Q: What does ML-r²SCAN+rVV10 give for glassy Se0.53Ge0.26Sb0.21 (remark: a learned potential made the glass)?
A: The Young's modulus (Y) is 23.0 GPa.

Q: What does ML-r2SCAN give for Al1 Cu3 Ge2 Tb3(111) (Cmc21)?
A: The surface energy γ is 1.39 J/m2.

Task: estimate the ML-r2SCAN result for Ho3 Mg2 N9 Re1 Zr3 (R3m).
Answer: G-modulus 139 GPa

Task: estimate the ML-r²SCAN+rVV10 result for Hg2ZnIn6P7O2 (Imm2).
Answer: G-modulus 22.4 GPa

Q: What does ML-r2SCAN give for amorphous Si69Ta31 oxide (remark: a learned potential made the glass)?
A: The formation energy per atom (ΔEf) is -2.93 eV/atom.

Q: What does ML-r²SCAN+rVV10 give for Fm-3m Al(100)/Fd-3m ZnGa2O4(100) (remark: this method failed a lab check)?
A: The work per unit area to separate the interface into two free surfaces is 2.49 J/m2.

Q: What does ML-HSE06 give for a neutral oxygen-site vacancy in O8 Sn3 Ti1 (P3121) (under oxygen-rich conditions)?
A: The formation energy E_f is 3.14 eV.

Q: What does ML-r²SCAN with HSE06 band edges give for a molybdenum antisite on the lithium site in Li1 Mo1 O4 Rb1 (Cc) (remark: further charges may be stable)?
A: The donor level (+/0) above Ev is 4.47 eV.